At the ML-r2SCAN+rVV10 level, LaN(100) on a monoclinic Al2O3(100) substrate (remark: this method failed a lab check) shows a work of separation of 0.88 J m⁻².
At the ML-r2SCAN+rVV10 level, Ba2ZnN2(110) on a Ba2MgWO6(110) substrate, coincidence cell 2 (remark: this method failed a lab check) shows a work of separation of 0.83 J m⁻².
According to ML-r2SCAN+rVV10, WSe2(0001) on a Hg2GeSe4(001) substrate (remark: this method failed a lab check) has a work of separation of 0.33 J m⁻².
According to ML-r2SCAN+rVV10, BaNb7O9(001) on an Al(111) substrate (remark: this method failed a lab check) has a work of separation of 1.11 J m⁻².